A fitted model's guesses for possibly hypothetical materials:

ML-r2SCAN shifted to the HSE06 gap run on monoclinic CsSn3O19Nb5 (Cm) finished: optical absorption coefficient for vertical transitions at a wavelength of 589 nm = 0.0 per μm
ML-r2SCAN shifted to the HSE06 gap run on monoclinic RuCsRb2F6 (P21/c) finished: optical absorption coefficient for vertical transitions at a wavelength of 589 nm = 0.0 per μm
ML-r2SCAN+rVV10 shifted to the HSE06 gap run on NiPS3 (R-3) finished: optical absorption coefficient for vertical transitions at a wavelength of 589 nm = 0.0 per μm
ML-r2SCAN+U shifted to the HSE06 gap run on orthorhombic SrNiLiO4 (Imma) finished: optical absorption coefficient for vertical transitions at a wavelength of 589 nm = 0.1 per μm
ML-r2SCAN+rVV10 shifted to the HSE06 gap run on rhombohedral AlPO3 (R3) finished: optical absorption coefficient for vertical transitions at a wavelength of 589 nm = 0.0 per μm
ML-r2SCAN shifted to the HSE06 gap run on rhombohedral CaSiB2O6 (R-3) finished: optical absorption coefficient for vertical transitions at a wavelength of 589 nm = 0.0 per μm
ML-r2SCAN+rVV10 shifted to the HSE06 gap run on triclinic Ge22H28Cl2O6 (P-1) finished: optical absorption coefficient for vertical transitions at a wavelength of 589 nm = 0.0 per μm
ML-r2SCAN+U shifted to the HSE06 gap run on trigonal CsFe3Te2O6H6 (P-3m1) finished: optical absorption coefficient for vertical transitions at a wavelength of 589 nm = 0.0 per μm
ML-r2SCAN shifted to the HSE06 gap with spin–orbit coupling run on monoclinic Li2KRbI4 (P2/m) finished: optical absorption coefficient for vertical transitions at a wavelength of 589 nm = 0.0 per μm
ML-r2SCAN+U shifted to the HSE06 gap run on hexagonal In2Cs3F9 (P63/mmc) finished: optical absorption coefficient for vertical transitions at a wavelength of 589 nm = 0.0 per μm
ML-r2SCAN shifted to the HSE06 gap run on SrAl2F8 (C2/c) finished: optical absorption coefficient for vertical transitions at a wavelength of 589 nm = 0.0 per μm
ML-r2SCAN shifted to the HSE06 gap with spin–orbit coupling run on K2ZnSnTe4 (C2) finished: optical absorption coefficient for vertical transitions at a wavelength of 589 nm = 6.9 per μm